Estimates, from a fitted model

Columns: ML-estimated unit-cell parameter c [nm]; ML-estimated thermal conductivity [W/mK]; ML-estimated enthalpy of formation [eV per atom]; ML-estimated shear modulus [GPa]
Ba4F6O (space group No. 186): 0.88 1.88 -3.94 25.5
K3RhCl6 (potassium rhodium chloride) (space group No. 163): 1.05 0.96 -1.70 8.0
Gd0.7Ba0.3ScSi (space group I4/mmm): 1.29 4.15 -0.74 40.6
FGdSe (space group No. 129): 0.78 2.78 -3.11 48.5
Co3NaTe3 (space group No. 176): 0.57 1.23 -0.30 15.9
GeO8Rb6S (space group No. 141): 1.14 0.82 -2.00 14.4
Ca-Mg-Fe-Pb compound Ca4.2Mg0.8FePb3 (space group No. 193): 0.76 1.30 -0.47 24.8
CsLaO6Si2 (space group No. 142): 1.29 1.55 -3.25 28.5
Nd-Cd-Ni compound NdCdNi (space group No. 189): 0.350 14.6 -0.34 26.0
Ge0.42In0.58 (space group No. 139): 1.45 18.0 0.02 19.3
manganese(II) phosphide (Mn3P2) (space group No. 139): 0.60 5.8 -0.55 69
Sr3Lu2O5H2 (space group I4/mmm): 1.94 2.42 -2.80 57
TmBi2Br0.3I0.7O4 (space group No. 123): 0.99 1.25 -2.08 36.0
Ba6Ca6K5Mg9O29 (space group No. 123): 0.99 2.19 -2.68 51
Sr3Mn2C6 (strontium manganese carbide) (space group No. 176): 0.63 4.10 -0.13 36.0
Gd-Ni-Ga compound GdNiGa (space group No. 189): 0.440 11.1 -0.61 36.8